Estimates from a network trained on simulations:

1. InTlNa2Cl6 [R3, no. 146], (11-20) slab: ML-r2SCAN+rVV10 surface energy per unit area 0.3 J/m²
2. AlK3N2 [Ibam, no. 72], (121) slab: ML-RPBE E_ad of H using RPBE -0.5 eV
3. SrP2 [P2_1/c, no. 14], Si_P: ML-r2SCAN with HSE06 band edges (remark: further charges may be stable) transition level ε(1+/0) measured from the VBM 0.2 eV
4. melt-quenched amorphous Sc0.51Ga0.25Ta0.16Y0.08O1.66: ML-DFT-r2SCAN (remark: a learned potential made the glass) ΔE_f -3.1 eV atom⁻¹
5. OsSi [P21/c], (10-4) surface: ML-DFT-r2SCAN work function φ 5.0 eV
6. La4Si3Ni8Ge [Cmmm, no. 65]: ML-DFT-r2SCAN predicted bandgap 0.0 eV
7. La2GeS [P4/mmm, no. 123]: ML-r2SCAN+rVV10 predicted bandgap 0.0 eV
8. MoRa2F8 [C2/m, no. 12]: ML-DFT-HSE06 predicted bandgap 2.4 eV
9. YSb/AlN(000-1) interface: ML-DFT-r2SCAN interfacial energy γ 1.7 J/m²
10. Ag(111)/Pt2Si(112) interface: ML-r2SCAN+rVV10 (remark: this method failed a lab check) separation work 2.4 J/m²
11. RhHoO3 [Pcca, no. 54], (010) slab: ML-r2SCAN+rVV10 (remark: 4f levels left out) ionization potential (IP) 5.2 eV
12. Au [Fm-3m, no. 225], Rh as a dilute alloying solute: ML-DFT-r2SCAN solution enthalpy referenced to the pure solute element 0.5 eV
13. B2O3 [C2/m]: ML-DFT-HSE06 predicted bandgap 7.9 eV
14. Ni2LiIO6 [R-3, no. 148]: ML-r2SCAN+U predicted bandgap 2.8 eV
15. Y3As14S16 [P-1]: ML-DFT-r2SCAN plasma frequency ω_p 0.9 eV
16. Al15.8Hf9Si8.6Ti2.5O64 glass: ML-r2SCAN+rVV10 (remark: a learned potential made the glass) Young modulus 120 GPa